# Values estimated by a neural network for known or invented materials (not first-principles results)

| compound | space group | case | method | result |
|---|---|---|---|---|
| niobium cobalt gold carbide Nb<sub>3</sub>Co<sub>9</sub>Au<sub>6</sub>C<sub>8</sub> | P31m | - | ML-r²SCAN | bulk modulus 199 GPa |
| amorphous Se83Ti17 oxide | - | - | an ML model of a learned potential | density 3.79 g/cm³ |
| NaTbP2S6 | P-1 | neutral S vacancy, S-rich | ML-r²SCAN | defect formation energy 1.26 eV |
| V<sub>3</sub>SiO | P6<sub>3</sub>mc | - | ML-r²SCAN | bulk modulus 186 GPa |